{"compound": "AuRh2Ga", "space_group": "P4/mmm", "system": "(114) surface", "method": "ML-r2SCAN meta-GGA", "E_vac − EF [eV]": 4.90}
{"compound": "Fr1 K2 O8 Pt1 Sr1 Ta2", "space_group": "#9", "method": "ML-r2SCAN meta-GGA", "estimated electronic band gap [eV]": 0.25}
{"compound": "F-43m BeS(110) on R-3m KHBr2(01-12), fit 2", "method": "ML-r²SCAN+rVV10 with HSE06 band edges", "band offset VBM(BeS) − VBM(KHBr2) [eV]": 0.76}
{"compound": "LaB6 on top of AlGaN2(0001)", "method": "ML-r2SCAN meta-GGA", "interfacial energy per unit area (γ_int) [J m-2]": 1.69}